Note: every value here is a machine-learned estimate of the named method's result; none was calculated or measured. Some random noise has been added.

Property: binding energy (positive if they attract) (between neutral defects); system: the manganese–carbon complex (Mn(Mg)–C(i)) in magnesium oxide (MgO); surrogate DFT-HSE06 value: about 6.0 eV.
The value we adopt for the surrogate DFT-HSE06 binding energy (positive if they attract) (between neutral defects) of C on Se's site next to interstitial Zr in 2H-WSe2 (P63/mmc) is about 3.2 eV.
System: a Co(i)-N(i) pair in θ-Al2O3; functional: surrogate DFT-HSE06; binding energy Eb for neutral defects (positive means attraction): 5.6 eV.
What does surrogate DFT-HSE06 give for the association energy (neutral defects, energy released on pairing) of the Zn-Br pair (Zn$_{\mathrm{i}}$–Br$_{\mathrm{Se}}$) in ZnSe? 0.34 eV.
